Surrogate-model predictions

Compound; Space group; Case; Theory; Remark; Result
LaAlO3; -; Br interstitial in the -1 charge state, rhombohedral; ML-estimated r2SCAN; -; migration barrier 1.12 eV
cubic BN; -; Ca on B's site next to Ga on B's site; surrogate HSE06; -; defect-pair binding energy for Ca_B(+1) + Ga_B(0) → Ca_B–Ga_B(+1) 0.41 eV
2H-WSe2; -; Co interstitial paired with a Fe atom at an interstitial site; surrogate HSE06; -; charge-conserving binding energy for Co_i(+1) + Fe_i(+1) → Co_i–Fe_i(+2) -0.32 eV
zinc-blende GaP; F-43m; nearest-neighbor pair of a carbon interstitial and niobium in place of one gallium atom; estimated HSE06; -; binding energy (positive if they attract) (between neutral defects) 1.32 eV
zinc-blende GaAs; -; As_Ga-Cl_As pair; ML-predicted HSE06; -; binding energy, neutral complex from neutral partners 1.48 eV
HfO2; Pca21; O interstitial and substitutional Mg on the Hf site side by side; ML-estimated HSE06; -; complex binding energy, Mg_Hf(-2) + O_i(0) → Mg_Hf–O_i(-2) 0.54 eV
wurtzite AlN; -; complex of As on the N site and a missing Al atom; ML-HSE06; shallow levels aren't counted; +2/+1 ionization level above the VBM 1.46 eV
wurtzite GaN; P63mc; single N interstitial and Li at an interstitial site on neighbouring sites; surrogate HSE06; -; binding energy at E_F = the valence band's top -0.71 eV
Si2N2O; Cmc21; Mn migration by the interstitial mechanism, orthorhombic, charge 0; ML-HSE06; -; kinetic barrier to long-range diffusion 0.39 eV
HfZrO4; Pc; As on the O sublattice with an extra O atom between lattice sites as its nearest neighbour, an ordered alloy; estimated HSE06; shallow levels aren't counted; charge transition level (+3/+1) below the conduction band minimum 3.17 eV
monoclinic ZrO2; -; zirconium on the oxygen site beside strontium on the zirconium site; ML-estimated HSE06; -; binding energy associated with Sr_Zr(-2) + Zr_O(+6) → Sr_Zr–Zr_O(+4) 3.18 eV
CuAu-type InGaAs2; -; Ag_In-Ta_In pair, an ordered alloy; ML-predicted HSE06; -; binding energy associated with Ag_In(-2) + Ta_In(+2) → Ag_In–Ta_In(0) 1.03 eV
α-Al2O3; R-3c; nearest-neighbor pair of a vacant O site and a Fe_Al substitution; ML-HSE06; -; energy released by the reaction Fe_Al(-2) + v_O(-1) → Fe_Al–v_O(-3) 1.74 eV
silicon; -; Mn interstitial paired with an O_i interstitial; estimated HSE06; shallow levels aren't counted; location of ε(+2/+1) above the valence band edge 0.2 eV
orthorhombic NiSi; -; vacancy-mediated Al_Si (V_Si partner); surrogate r2SCAN; -; hopping barrier for long-range diffusion 1.62 eV
diamond-cubic Ge; Fd-3m; Mg_Ge-Sn_Ge complex; surrogate HSE06; -; equilibrium binding energy at the conduction band's bottom -0.1 eV
α-quartz SiO2; -; substitutional Se on the O sublattice beside a Sc atom occupying a Si site; estimated HSE06; -; pair binding energy for a Fermi level at the valence band's top 4.58 eV
rutile SnO2; -; P at a site normally held by O as a nearest neighbour of a single Na interstitial; ML-HSE06; -; binding energy, neutral complex from neutral partners 1.15 eV
Si3N4; -; Sb on interstitial sites carrying total charge -1, β-phase; surrogate HSE06; -; rate-limiting migration barrier 0.32 eV
quartz-type GeO2; -; nearest-neighbour pair of substitutional C on the Ge site and Na occupying one Ge site; ML-predicted HSE06; shallow levels aren't counted; (0/-1) level measured from the valence band maximum 1.81 eV
hexagonal La2O3; -; P_La-O_i pair; surrogate HSE06; shallow levels aren't counted; E(+4/+2) − E_VBM 0.68 eV
hafnon (HfSiO4); -; one Ga atom in place of a host Hf atom next to Re at a site normally held by Si; ML-predicted HSE06; -; binding energy (positive if they attract) (Ga_Hf(-1) + Re_Si(+1) → Ga_Hf–Re_Si(0)) 0.77 eV
cubic Y2O3; Ia-3; Cl_O-Ge_Y complex; ML-estimated HSE06; -; fixed-charge binding energy (q = -4) 1.46 eV
4H-SiC; -; extra, interstitial nitrogen atom beside silver in place of one carbon atom; ML-HSE06; -; binding energy (positive if they attract) (Fermi level at mid-gap) 1.65 eV
zircon, ZrSiO4; -; As_O-V_O pair [-1]; estimated HSE06; -; energy barrier for diffusion (excluding formation) 4.07 eV
crystalline InGaZnO4, with Ga and Zn ordered in rows; -; nearest-neighbor pair of Li replacing a Ga atom and Ba replacing a Ga atom; surrogate HSE06; -; energy released by the reaction Ba_Ga(-1) + Li_Ga(-1) → Ba_Ga–Li_Ga(-2) 0.63 eV
α-BeO; -; nearest-neighbour configuration of Cu occupying one Be site and one O atom in place of a host Be atom; estimated HSE06; shallow levels aren't counted; ε(+1/0) referenced to the valence band edge 2.76 eV
wurtzite ZnO; -; C_Zn-C_Zn pair; estimated HSE06; -; binding energy for C_Zn(+2) + C_Zn(+2) → C_Zn–C_Zn(+4) -0.01 eV
fluorite CaF2; -; diffusing K interstitials carrying total charge +1; ML-estimated r2SCAN; -; diffusion barrier 2.02 eV
β-Ga2O3; -; Zn on Ga's site next to interstitial N; ML-estimated HSE06; shallow levels aren't counted; E(+1/0) − E_VBM 1.9 eV
rock-salt MgO; -; interstitial Cr with charge +2; ML-estimated HSE06; -; migration barrier 0.73 eV
cubic ZnS; -; Li on the Zn site next to a vanadium interstitial; estimated hybrid DFT (HSE06); shallow levels aren't counted; (+/0) CTL above the VBM 1.89 eV